amorphous SrO-SiO₂ (molar ratio 68:32) | an ML model of a learned potential | mass density (ρ): 3.97 g/cm³
Al₄CuRh₁₅ (No. 123), neutral V_Cu, copper-rich environment | ML-r2SCAN meta-GGA | energy of formation: 1.48 eV
TaN(001) (rock salt structure) covered by Be(0001) | ML-r2SCAN+rVV10 (remark: this method failed a lab check) | reversible work per unit area to separate the interface into two free surfaces: 2.63 J/m²
Cmcm TiSi₂(021)/P6₃/m Si₃N₄(101̄0) Schottky contact | ML-r2SCAN+rVV10 with HSE06 band edges (remark: this method failed a lab check) | n-type Schottky barrier: 3.41 eV
amorphous Si$_{19.7}$Al$_{10.4}$Y$_{5.2}$Ti$_{1.9}$O$_{55.3}$N$_{7.5}$ | ML-r2SCAN meta-GGA (remark: a learned potential made the glass) | ΔE_f: -2.86 eV atom⁻¹
Er₄O₁₂Zr₃ (No. 2) | ML-r2SCAN meta-GGA (remark: without LO-TO splitting) | highest-frequency Γ mode without LO–TO splitting: 718 cm⁻¹
InIrRhZn (No. 216) | ML-r2SCAN meta-GGA | estimated energy band gap: 0.00 eV
NiSnO₃ (nickel(II) stannate) (No. 62) | ML-r2SCAN+U | effective mass of a hole (m*_h): 4.6 m_e
TbNbO4 (Cmcm), interstitial O | ML-r2SCAN with HSE06 band edges (remark: further charges may be stable; 4f levels left out) | (1+/0) charge transition level above the VBM: 1.31 eV
Ge₆Sm₄Ti₆Zn (No. 65), (010)-oriented surface | ML-DFT-LDA | surface energy: 1.16 J/m²
GaS₆Sc₅Se₅Sr₂ (No. 36) | ML-vdW-DF3-opt2 | estimated energy band gap: 1.20 eV
amorphous Se₆₉As₁₇Ga₉Ge₅ | ML-r2SCAN with HSE06's shift (remark: a learned potential made the glass; this method failed a lab check) | estimated Tauc gap: 1.53 eV
Cr (elemental chromium) (No. 229), Cu as a dilute alloying solute | ML-r2SCAN meta-GGA | enthalpy of solution from the pure element: 0.90 eV
Al₂O₃(011̄2) (corundum structure) covered by CuPd(110) | ML-r2SCAN+rVV10 (remark: this method failed a lab check) | reversible work per unit area to separate the interface into two free surfaces: 1.36 J/m²
Bi₂F (No. 164), Bi/F site exchange, charge: 0 | ML-r2SCAN meta-GGA | swap energy ΔE_swap for two nearby atoms: 1.91 eV
MgAl₂O₄(001) (spinel type) covered by Mo(110) | ML-r2SCAN+rVV10 with HSE06 band edges | n-type Schottky barrier: 2.84 eV